{"compound": "monoclinic Ca2RhNbO6", "space_group": "#14", "system": "temperature: 300", "method": "ML-DFT (r2SCAN)", "isotopically pure average lattice thermal conductivity at room temperature (r2SCAN, BTE) [W/m-K]": 7.1}
{"compound": "Co2(PO4)F", "space_group": "C2/c", "system": "at 300 K", "method": "ML-DFT (r2SCAN)", "lattice thermal conductivity without isotope scattering [W/m-K]": 3.7}
{"compound": "cubic ScIn7Sb8", "space_group": "#216", "system": "at T = 300 K", "method": "ML-r2SCAN+rVV10", "lattice thermal conductivity without isotope scattering [W/m-K]": 6.9}
{"compound": "monoclinic Sr6Be3Fe4Mo2O17", "space_group": "#12", "system": "at T = 300 K", "method": "ML-DFT (r2SCAN)", "lattice thermal conductivity without isotope scattering [W/m-K]": 3.11}
{"compound": "rhombohedral TlSbO3", "space_group": "#148", "system": "at T = 300 K", "method": "ML-DFT (r2SCAN)", "lattice thermal conductivity without isotope scattering [W/m-K]": 3.6}
{"compound": "tetragonal Tl4WO5", "space_group": "#87", "system": "at T = 300 K", "method": "ML-DFT (r2SCAN)", "lattice thermal conductivity without isotope scattering [W/m-K]": 0.89}
{"compound": "tetragonal Mg2OSe", "space_group": "#129", "system": "at T = 300 K", "method": "ML-DFT (r2SCAN)", "lattice thermal conductivity without isotope scattering [W/m-K]": 7.9}
{"compound": "orthorhombic RaSm2O4", "space_group": "#62", "system": "at T = 300 K", "method": "ML-DFT (r2SCAN)", "lattice thermal conductivity without isotope scattering [W/m-K]": 3.9}
{"compound": "hexagonal CoU2O6", "space_group": "#194", "system": "at T = 300 K", "method": "ML-r2SCAN+U", "lattice thermal conductivity without isotope scattering [W/m-K]": 5.4}
{"compound": "cubic ZrAuGa", "space_group": "#216", "system": "at T = 300 K", "method": "ML-DFT (r2SCAN)", "lattice thermal conductivity without isotope scattering [W/m-K]": 15.5}
{"compound": "BaPdSc2Se4", "space_group": "Cmcm", "system": "at 300 K", "method": "ML-r2SCAN+rVV10", "lattice thermal conductivity without isotope scattering [W/m-K]": 1.61}
{"compound": "orthorhombic lead zirconate", "space_group": "#32", "method": "ML-DFT (r2SCAN)", "isotopically pure average lattice thermal conductivity at room temperature (r2SCAN, BTE) [W/m-K]": 1.68}
{"compound": "Tb2SiO5", "space_group": "C2/c", "method": "ML-DFT (r2SCAN)", "isotopically pure average lattice thermal conductivity at room temperature (r2SCAN, BTE) [W/m-K]": 3.13}
{"compound": "rhombohedral cadmium orthovanadate", "space_group": "#166", "system": "at T = 300 K", "method": "ML-DFT (r2SCAN)", "lattice thermal conductivity without isotope scattering [W/m-K]": 1.90}
{"compound": "Zn3Si2P4Te", "space_group": "Cmc21", "method": "ML-r2SCAN+rVV10", "isotopically pure average lattice thermal conductivity at room temperature (r2SCAN, BTE) [W/m-K]": 15.3}
{"compound": "monoclinic Cs8Zn12Si3SnP16", "space_group": "#14", "method": "ML-r2SCAN+rVV10", "isotopically pure average lattice thermal conductivity at room temperature (r2SCAN, BTE) [W/m-K]": 1.06}